In place of calculations or measurements, all entries below give a machine-learned model's estimate of what the named method would yield. Some random noise has been added.

Note on Bi at the Ge position paired with Cu at the Si position in zinc-blende SiGe (F-43m, alloy with ordered site occupancy): association energy (neutral defects, energy released on pairing) with surrogate HSE06 is 1.77 eV.
The surrogate HSE06 value of the attachment energy (one extra neutral interstitial joining a neutral cluster, positive if bound) for the sodium interstitial held at the vacancy-centred BV cluster in Si (silicon) is 3.21 eV.
Note on the Cl<sub>N</sub>–W<sub>Al</sub> center in wurtzite aluminium nitride: E<sub>bind</sub> (energy released on pairing) for neutral defects with surrogate HSE06 is 0.49 eV.
What does surrogate r²SCAN give for the bulk-to-interface transfer energy (dopant energy at the best interface site minus that in the semiconductor) of the Ti<sub>2</sub>Pd/Ge(111) interface with a single phosphorus atom replacing Ge (remark: an idealized interface)? -1.8 eV.
Our surrogate HSE06 estimate of the binding energy of the complex (neutral pair from neutral constituents, energy released on pairing) for a vacancy of Mo next to Cl on S's site in 2H-MoS2 (P63/mmc) is 1.82 eV.
The surrogate r2SCAN+rVV10 relaxed separation energy per unit area for Hf(0001)/ZrO<sub>2</sub>(210) (polar orthorhombic hafnia type) with 13.8 atoms of phosphorus per square nanometre between film and substrate (remark: this method failed a lab check: a work of adhesion's change between two substrates) is 0.50 J m⁻².
The entry for the Zn(Si)–In(Si) complex in elemental silicon-I records the surrogate HSE06 binding energy (positive if they attract) (between neutral defects) as 0.9 eV.
If you need the relaxed adhesion energy (work per area to split the interface, minimized over which surface keeps the impurity) for a layer of Ag(001) on a substrate of rock salt-type TiC(001) with an amount of manganese equivalent to 1 ML sandwiched between them (remark: this method has passed no lab check, and failed one on pairs that react), surrogate r2SCAN+rVV10 gives 2.7 J m⁻².
The surrogate HSE06 defect-defect binding energy for selenium at a site normally held by S as a nearest neighbour of the nitrogen adatom in 1L-WS<sub>2</sub> (remark: all defects neutral) is -0.3 eV.
The entry for the Mg-C pair (Mg(Sn)–C(O)) in rutile SnO2 (No. 136) records the surrogate HSE06 association energy for neutral pair from neutral constituents (positive if bound) as about 2.9 eV.
Using surrogate HSE06, we find that the binding energy E<sub>b</sub> (neutral defects, energy released on pairing) for the Ag<sub>Si</sub>-Au<sub>Ge</sub> associate in zinc-blende Si<sub>0.5</sub>Ge<sub>0.5</sub> (F-43m, chemically ordered alloy) is 0.9 eV.
In the surrogate r²SCAN description of substitutional silicon on the Ge site where Ir<sub>2</sub>Si meets Ge(110) (remark: an idealized interface), the bulk-to-interface transfer energy (dopant energy at the best interface site minus that in the semiconductor) is -0.62 eV.
The Eb (neutral pair from neutral constituents, energy released on pairing) obtained with surrogate HSE06 for the cobalt–oxygen complex (Co(Ge)–O(i)) in α-germanium is 0.75 eV.
For reference, the surrogate HSE06 binding energy Eb for neutral defects (energy cost of separating the pair) for Bi on Si's site next to Cr on Si's site in zinc-blende SiGe (F-43m, an ordered alloy) is 1.38 eV.
